Machine-learning estimates, not calculations

| crystal | space group | system | theory | remark | result |
|---|---|---|---|---|---|
| diamond cubic Si | Fd-3m | vacancy of Si next to interstitial C | surrogate HSE06 | shallow levels aren't counted | acceptor ionization energy (0/-1) 0.93 eV |
| diamond-cubic Ge | Fd-3m | P on Ge's site next to interstitial Li | ML-estimated HSE06 | shallow levels aren't counted | (+2/0) defect level above the top of the valence band 0.55 eV |
| wurtzite gallium(III) nitride | P63mc | Li interstitial defect paired with an O interstitial defect | estimated HSE06 | shallow levels aren't counted | (+1/-1) defect level above the top of the valence band 2.14 eV |
| 3C-gallium(III) phosphide | - | Cl substitutional on P paired with a Sn substitutional on Ga | ML-predicted HSE06 | shallow levels aren't counted | acceptor ionization energy (0/-1) 2.18 eV |
| diamond (carbon) | - | Be interstitial defect paired with a H interstitial defect | estimated HSE06 | shallow levels aren't counted | (+1/0) defect level above the top of the valence band 2.42 eV |
| baddeleyite (zirconium oxide) | - | Ni substitutional on Zr paired with an O self-interstitial | surrogate HSE06 | shallow levels aren't counted | (+1/0) defect level above the top of the valence band 1.12 eV |
| 2H-aluminum nitride | - | Nb substitutional on Al paired with a N self-interstitial | ML-HSE06 | shallow levels aren't counted | acceptor ionization energy (0/-1) 3.79 eV |
| 2H-WSe2 | P63/mmc | Mg on W's site next to interstitial Mn | ML-predicted HSE06 | shallow levels aren't counted | acceptor ionization energy (0/-1) 1.29 eV |